Machine-learning estimates, not calculations

P42/mnm CrO2(110) on Fm-3m Pt(100) was studied in ML-predicted r2SCAN+rVV10, where its work of separation equals 1.98 J/m².
hexagonal Zr (10-10) with a hexagonal SrPd₅ (10-10) overlayer was studied in ML-predicted r2SCAN+rVV10, where its work of separation equals 5.15 J/m².